Compound  Symmetry  Method  Remark  Estimated VBM–CBM gap [eV]
Ni-Ir-Pt compound Ni₂Ir₂Pt  C2/m  ML-r²SCAN  -  0.00
SmTmBiClO₄  P4/mmm  ML-r²SCAN  4f levels left out  1.86